# Surrogate-model predictions for materials that may not exist

[ML-r2SCAN] SrCu3O3 (space group Amm2, orthorhombic): G = 32 GPa
[ML-r²SCAN with HSE06's shift] amorphous Ta77Zn10Hf7Ba6 oxide (remark: a learned potential made the glass; this method failed a lab check): predicted optical band gap Eg from the Tauc plot = 4.7 eV